bismuth indium sulfide (Bi3InS6) (#11) / ML-optB86b-vdW / predicted band gap: 1.0 eV
Ni2CoHf3(PO4)6 (#146) / ML-r2SCAN+U / predicted band gap: 3.3 eV
strontium iron ruthenium carbide (SrFeRuC2) (#174) / ML-r2SCAN / predicted band gap: 0.0 eV
Nd2Te2O7 (#14) / ML-r2SCAN+rVV10 (remark: 4f levels left out) / predicted band gap: 3.3 eV
strontium magnesium fluoride (Sr4Mg3F14) (#189) / ML-r2SCAN / predicted band gap: 7.6 eV
MoNSeO7 (#2) / ML-r2SCAN+rVV10 / predicted band gap: 2.3 eV
C19H14BrNO5 (P21) / ML-r2SCAN+rVV10 / predicted band gap: 2.8 eV
strontium calcium aluminum nitride (Sr2CaAl2N4) (#15) / ML-r2SCAN / predicted band gap: 2.6 eV
Sr2Ca2YbC3P2 (#62) / ML-r2SCAN+rVV10 / predicted band gap: 0.1 eV
Ca2SbSnO6 (#146) / ML-r2SCAN / predicted band gap: 0.2 eV
palladium titanium chloride (PdTiCl6) (#25) / ML-r2SCAN / predicted band gap: 1.3 eV
Y3Zn2GaRh6 intermetallic (#79) / ML-r2SCAN / predicted band gap: 0.0 eV
TiTa6W5 intermetallic (#71) / ML-r2SCAN+rVV10 / predicted band gap: 0.0 eV
Ca6Zr21Ba26 intermetallic (#225) / ML-PBEsol / predicted band gap: 0.0 eV
Cs5Pt4Al intermetallic (#82) / ML-r2SCAN / predicted band gap: 0.8 eV
Nb3Ni3Te3Pd6Se7 (#63) / ML-r2SCAN+rVV10 / predicted band gap: 0.0 eV
C19H38O7 (#164) / ML-r2SCAN+rVV10 / predicted band gap: 5.5 eV
Na5V2P3O15 (Pbca) / ML-r2SCAN+rVV10 / predicted band gap: 3.0 eV
ordered Mg0.5Cd0.5Ti18Si8N9 (#187) / ML-r2SCAN / predicted band gap: 0.0 eV
WCoAuNb (P63mc) / ML-r2SCAN / predicted band gap: 0.0 eV
Li15Au intermetallic (#187) / ML-r2SCAN / predicted band gap: 0.0 eV
La2Pt4InAu3 (P-4m2) / ML-r2SCAN / predicted band gap: 0.0 eV
niobium hafnium sulfide (NbHfS2) (#62) / ML-r2SCAN / predicted band gap: 0.0 eV
DyScSeS2 (#33) / ML-r2SCAN (remark: 4f levels left out) / predicted band gap: 2.0 eV
Ca4Ti4Ge7O24(CO4) (#1) / ML-r2SCAN / predicted band gap: 3.4 eV
ThNbVNiIr (#99) / ML-r2SCAN / predicted band gap: 0.0 eV
La2Hf3Rh (Imm2) / ML-r2SCAN / predicted band gap: 0.0 eV
CsPt2S3 (R-3m) / ML-r2SCAN / predicted band gap: 1.5 eV
C12H8Br2CuBi2S5 (#2) / ML-r2SCAN+rVV10 / predicted band gap: 0.8 eV
C2H8INS (#14) / ML-r2SCAN+rVV10 / predicted band gap: 4.1 eV
Y2Co5Al9 intermetallic (#139) / ML-r2SCAN / predicted band gap: 0.0 eV
Pt4InSn3 intermetallic (#194) / ML-r2SCAN / predicted band gap: 0.0 eV